# Neural-network predictions for real and hypothetical materials

GaSe(0001) [P-6m2] on PtS₂(0001) [P-3m1]; ML-r2SCAN+rVV10 (remark: this method failed a lab check); W_sep: 0.28 J/m2
La2Al4Fe3Cu6Pd [Cm]; ML-r²SCAN; direction-averaged coefficient of linear thermal expansion (CLTE) at room temperature: 13.0 ppm/K
Ba2AlSb3O11 [C2/m]; ML-HSE06; high-frequency dielectric constant: 3.30
GeTe(111) [Fm-3m]/HfS₂(0001) [P-3m1] junction; ML-r2SCAN+rVV10 with HSE06 band edges; Ev(GeTe) - Ev(HfS₂): 1.76 eV
NiGe(AlS3)2 [R-3]; ML-r2SCAN+U and HSE06; low-frequency dielectric constant: 13.1
non-crystalline Si₀.₅₉Te₀.₃₄Mg₀.₀₇OxNy (N/(N+O) = 0.06); ML-r2SCAN+rVV10 (remark: a learned potential made the glass); energy of formation ΔEf: -2.24 eV per atom
VMg₃ [I4/mmm, No. 139], paired Mg-on-V and V-on-Mg antisites, charge: 0; ML-r²SCAN; close anti-site pair energy: 0.61 eV
Cs2NaLaBr6 [P21/c]; ML-r2SCAN+rVV10; estimated band gap: 4.59 eV
PtGeO [Pmn2₁, No. 31]; ML-r2SCAN+rVV10; estimated band gap: 0.00 eV
P6322 Ni3N(0001) on P63mc AlN(0001)A; ML-r2SCAN+rVV10 with HSE06 band edges (remark: this method failed a lab check); electron barrier height: 3.14 eV
MnZnMoF₆ [P-31c, No. 163], evaluated at temperature T = 300 K; ML-r2SCAN+U; isotope-pure lattice thermal conductivity (LTC): 3.4 W/(m·K)
La₂TaON₃ [Immm, No. 71]; ML-r²SCAN; effective mass of electrons: 0.30 m_0
Li₄HP₅O₁₅ [Fmm2, No. 42]; ML-r²SCAN; κL (avg., isotopically pure, 300 K, r2SCAN-BTE): 2.13 W/(m·K)
Co₁₆P₁₄SiB [Amm2, No. 38]; ML-r²SCAN; heat of formation: -0.43 eV per atom
InFe₃P₄ [Cm, No. 8]; ML-r²SCAN; direction-averaged coefficient of linear thermal expansion (CLTE) at room temperature: 8.0 ppm/K
Ni4SnGeO8 [Immm], (112) surface; ML-r2SCAN+rVV10; ionization potential: 5.62 eV
Tb2MgS4 [C2/m]; ML-r²SCAN (remark: 4f levels left out); estimated band gap: 2.23 eV
amorphous Al54Sc46 oxide; ML-r2SCAN+rVV10 (remark: a learned potential made the glass); density (d): 3.47 g/cm3
Ba2Pa2O7 [Fd-3m], Ti on Pa's site; ML-r2SCAN with HSE06 band edges (remark: further charges may be stable); acceptor ionization energy (0/-): 1.80 eV
In₂GeSe [I-42d, No. 122], Co in an interstitial position (Coᵢ), at the chemical potential limit most favorable to the defect; ML-r2SCAN+rVV10 with HSE06 band edges (remark: further charges may be stable); defect formation energy at mid-gap: 1.65 eV
KNaHfS₃ [C2/m, No. 12]; ML-r²SCAN; high-frequency dielectric constant: 4.85
F-43m GaSb(110) on P42/mnm MnO2(100); ML-r2SCAN+rVV10 with HSE06 band edges; Ev(GaSb) - Ev(MnO₂): 1.49 eV
Cd(0001) on CaMoO4(001) (scheelite structure); ML-r2SCAN+rVV10 (remark: this method failed a lab check); W_sep: 0.37 J/m2
ZrGe₂ (zirconium digermanide) [P6/mmm, No. 191], (10-10) facet; ML-r²SCAN; surface energy σ: 0.94 J/m2